Surrogate-model predictions

{"compound": "orthorhombic TiB(101)/hexagonal Ti2AlC(0001) interface", "method": "ML-estimated r2SCAN+rVV10", "work of interfacial separation [J/m2]": 4.44}
{"compound": "cubic Co2FeAl(100)/cubic InP(100) interface", "method": "ML-estimated r2SCAN+rVV10", "remark": "this method failed a lab check: work of separation", "work of interfacial separation [J/m2]": 3.27}
{"compound": "hexagonal Ti(10-11)/monoclinic Lu2Si2O7(110) interface", "method": "ML-estimated r2SCAN+rVV10", "remark": "this method failed a lab check: work of separation", "work of interfacial separation [J/m2]": 1.86}
{"compound": "rhombohedral RbHoS2(11-20)/orthorhombic PbCl2(001) interface", "method": "ML-estimated r2SCAN+rVV10", "work of interfacial separation [J/m2]": 0.5}
{"compound": "hexagonal Co(0001)/cubic GeTe(100) interface", "method": "ML-estimated r2SCAN+rVV10", "remark": "this method failed a lab check: work of separation", "work of interfacial separation [J/m2]": 2.19}
{"compound": "trigonal Sb2Te(0001)/tetragonal NbRu(110) interface", "method": "ML-estimated r2SCAN+rVV10", "work of interfacial separation [J/m2]": 2.13}
{"compound": "tetragonal TaO2(100)/tetragonal CaMoO4(112) interface", "method": "ML-estimated r2SCAN+rVV10", "remark": "this method failed a lab check: work of separation", "work of interfacial separation [J/m2]": 1.22}
{"compound": "cubic Ir(100)/cubic CeO2(110) interface", "method": "ML-estimated r2SCAN+rVV10", "remark": "this method failed a lab check: work of separation", "work of interfacial separation [J/m2]": 2}
{"compound": "tetragonal SrHCl(001)/orthorhombic SrHfO3(010) interface", "method": "ML-estimated r2SCAN+rVV10", "work of interfacial separation [J/m2]": 0.74}
{"compound": "orthorhombic Nb2C(100)/hexagonal NbAu2(10-11) interface", "method": "ML-estimated r2SCAN+rVV10", "work of interfacial separation [J/m2]": 3.57}
{"compound": "R-3m YOF(0001) on C2/m Y2Si2O7(110)", "method": "ML-estimated r2SCAN+rVV10", "work of interfacial separation [J/m2]": 1.28}
{"compound": "ZrO2-terminated BaZrO3(001) (cubic perovskite structure)/Ga(010) interface", "method": "ML-estimated r2SCAN+rVV10", "remark": "this method failed a lab check: a work of adhesion's change between two substrates", "work of separation (WoS) [J/m2]": 0.8}
{"compound": "hexagonal TaB2(10-11)/tetragonal AuBr(001) interface", "method": "ML-estimated r2SCAN+rVV10", "remark": "this method failed a lab check: work of separation", "work of interfacial separation [J/m2]": 0.44}
{"compound": "cubic ZrB12(111)/hexagonal NbSe2(0001) interface", "method": "ML-estimated r2SCAN+rVV10", "work of interfacial separation [J/m2]": 1.35}
{"compound": "cubic Ir3Ge7(100)/cubic FeS2(100) interface", "method": "ML-estimated r2SCAN+rVV10", "remark": "this method failed a lab check: work of separation", "work of interfacial separation [J/m2]": 1.51}
{"compound": "Ce(111) on ZrSi(111) (FeB structure)", "method": "ML-estimated r2SCAN+rVV10", "remark": "this method has passed no lab check, and failed one on pairs that react", "work of separation (WoS) [J/m2]": 2.61}
{"compound": "orthorhombic MgB4(101)/cubic CsBr(110) interface", "method": "ML-estimated r2SCAN+rVV10", "work of interfacial separation [J/m2]": 0.59}
{"compound": "P-3m1 ZrTe2(0001) on Pm-3m TbZn(110)", "method": "ML-estimated r2SCAN+rVV10", "work of interfacial separation [J/m2]": 1.36}
{"compound": "Im-3m Ta(110) on C2/m MgV2O6(001)", "method": "ML-estimated r2SCAN+rVV10", "remark": "this method failed a lab check: work of separation", "work of interfacial separation [J/m2]": 2.62}
{"compound": "hexagonal ScB2(0001)/cubic SrTl(110) interface", "method": "ML-estimated r2SCAN+rVV10", "work of interfacial separation [J/m2]": 2.75}
{"compound": "tetragonal TiAl(101)/rhombohedral Fe2O3(10-11) interface", "method": "ML-estimated r2SCAN+rVV10", "remark": "this method failed a lab check: work of separation", "work of interfacial separation [J/m2]": 3.45}
{"compound": "Pm-3m Ba3SnO(111) on P63/mmc Ti(0001)", "method": "ML-estimated r2SCAN+rVV10", "work of interfacial separation [J/m2]": 2.34}
{"compound": "Ti2N(110) (anti-rutile structure)/In(101) interface", "method": "ML-estimated r2SCAN+rVV10", "remark": "this method has passed no lab check, and failed one on pairs that react", "work of separation (WoS) [J/m2]": 2.73}
{"compound": "I4/m Nb4N5(100) on Cmcm CaSO4(100)", "method": "ML-estimated r2SCAN+rVV10", "remark": "this method failed a lab check: work of separation", "work of interfacial separation [J/m2]": 0.88}
{"compound": "hexagonal PdTe(10-11)/orthorhombic Ti3B4(001) interface", "method": "ML-estimated r2SCAN+rVV10", "work of interfacial separation [J/m2]": 3.12}
{"compound": "cubic Nb(110)/cubic Nb3Au(111) interface", "method": "ML-estimated r2SCAN+rVV10", "work of interfacial separation [J/m2]": 4.09}
{"compound": "cubic ScS(100)/cubic Cs2ZrCl6(100) interface", "method": "ML-estimated r2SCAN+rVV10", "remark": "this method failed a lab check: work of separation", "work of interfacial separation [J/m2]": 0.2}
{"compound": "cubic PaAs(100)/cubic Rb2TeCl6(110) interface", "method": "ML-estimated r2SCAN+rVV10", "remark": "this method failed a lab check: work of separation", "work of interfacial separation [J/m2]": 1.48}
{"compound": "Fm-3m KF(100) on I4/mmm Ba2ZnN2(001)", "method": "ML-estimated r2SCAN+rVV10", "work of interfacial separation [J/m2]": 0.4}
{"compound": "orthorhombic CrB(010)/rhombohedral MgCN2(11-20) interface", "method": "ML-estimated r2SCAN+rVV10", "remark": "this method failed a lab check: work of separation", "work of interfacial separation [J/m2]": 1.52}
{"compound": "P4/mmm NbRu(110) on I4/mmm Ba2ZrS4(001)", "method": "ML-estimated r2SCAN+rVV10", "remark": "this method failed a lab check: work of separation", "work of interfacial separation [J/m2]": 1.66}
{"compound": "cubic LuMg(110)/tetragonal In(001) interface", "method": "ML-estimated r2SCAN+rVV10", "work of interfacial separation [J/m2]": 1.96}